Machine-learning estimates, not calculations

Calculations on Fd-3m Pd13Te3(100) on Pa-3 MgSe2(100) with ML-r2SCAN+rVV10 (remark: this method failed a lab check: work of separation) yield a work of separation W_sep of 1.5 J m⁻².
With ML-r2SCAN+rVV10, we obtain for Bi2O2Se(101) deposited on CaAgAs(10-10) a work of separation W_sep of 0.93 J m⁻².
Calculations on Li3NbO4(110) deposited on CsBr(110) with ML-r2SCAN+rVV10 yield a work of separation W_sep of 0.46 J m⁻².
With ML-r2SCAN+rVV10, we obtain for CaZrO3(001) deposited on Cu3NbSe4(110) a work of separation W_sep of 0.91 J m⁻².
Calculations on VIr3(111) deposited on ZrGe2(010) with ML-r2SCAN+rVV10 yield a work of separation W_sep of 3.84 J m⁻².
With ML-r2SCAN+rVV10, we obtain for TiW(100) [bcc (100)] deposited on rhombohedral LaAlO3(11-20) (remark: this method failed a lab check: work of separation) a work of separation W_sep of 2.04 J m⁻².
Calculations on HfMo2(110) deposited on LaCuO3(11-20) with ML-r2SCAN+rVV10 yield a work of separation W_sep of 6.22 J m⁻².
Calculations on CuAu(001) deposited on KO(110) with ML-r2SCAN+rVV10 (remark: this method failed a lab check: work of separation) yield a work of separation W_sep of 1.03 J m⁻².
With ML-r2SCAN+rVV10, we obtain for BaAg5(10-10) deposited on NbTe2(10-1) a work of separation W_sep of 1.05 J m⁻².
With ML-r2SCAN+rVV10, we obtain for Cs2PtCl6(100) deposited on CaWO4(001) a work of separation W_sep of 0.22 J m⁻².
Calculations on the interface between Ru(0001) and Si-ended V3Si(111) with ML-r2SCAN+rVV10 (remark: this method has passed no lab check, and failed one on pairs that react) yield a work of separation W_sep of 4.83 J m⁻².
With ML-r2SCAN+rVV10, we obtain for ThGe(100) deposited on CuCrO2(1-102) (remark: this method failed a lab check: work of separation) a work of separation W_sep of 1.46 J m⁻².
Calculations on ZrB12(110) deposited on tetragonal HfO2(001) with ML-r2SCAN+rVV10 (remark: this method failed a lab check: work of separation) yield a work of separation W_sep of 2.01 J m⁻².
Calculations on tetragonal HfO2(101) deposited on AlN(0001)B with ML-r2SCAN+rVV10 yield a work of separation W_sep of 3.24 J m⁻².
With ML-r2SCAN+rVV10, we obtain for Mg(0001) deposited on NdAlO3(0001) (remark: this method failed a lab check: work of separation) a work of separation W_sep of 0.93 J m⁻².
With ML-r2SCAN+rVV10, we obtain for the interface between CuAu(101) and Sr-ended SrMoO3(001) (remark: this method has passed no lab check, and failed one on pairs that react) a work of separation W_sep of 1.35 J m⁻².
With ML-r2SCAN+rVV10, we obtain for Ta2Se(001) deposited on LaS(100) a work of separation W_sep of 0.87 J m⁻².
Calculations on V3Sn(111) deposited on Ti2AlN(0001) with ML-r2SCAN+rVV10 yield a work of separation W_sep of 4.2 J m⁻².
Calculations on NiGe(101) deposited on PtS(112) with ML-r2SCAN+rVV10 (remark: this method failed a lab check: work of separation) yield a work of separation W_sep of 2.23 J m⁻².
Calculations on WC(11-20) deposited on V2C(110) with ML-r2SCAN+rVV10 yield a work of separation W_sep of 5.8 J m⁻².
Calculations on R-3m YOF(0001) on Fd-3m Ag2MoO4(111) with ML-r2SCAN+rVV10 yield a work of separation W_sep of 0.6 J m⁻².
With ML-r2SCAN+rVV10, we obtain for In(101) deposited on VTc(100) a work of separation W_sep of 3.54 J m⁻².
Calculations on Ar(100) deposited on CaCN2(11-20) with ML-r2SCAN+rVV10 yield a work of separation W_sep of 0.14 J m⁻².
Calculations on Al(111) deposited on LaRh(111) with ML-r2SCAN+rVV10 yield a work of separation W_sep of 2.39 J m⁻².